| formula | space group | case | theory | remark | result |
|---|---|---|---|---|---|
| amorphous B64N29H7 (2.889 g/cm3) | - | - | ML-r2SCAN+rVV10 | a learned potential made the glass | formation energy -0.36 eV/atom |
| Mg2PbO4 | Pbam | (111) facet | ML-r2SCAN+rVV10 | - | ionization potential 6.28 eV |
| CoBr2·2H2O | C2/m | - | ML-HSE06, on the structure from r2SCAN+U | - | electronic permittivity 3.11 |
| AlN | P42/mnm | nickel dopant on an aluminum site (Ni_Al) | ML-HSE06 hybrid DFT | further charges may be stable | transition level above valence band (0/-1) 2.05 eV |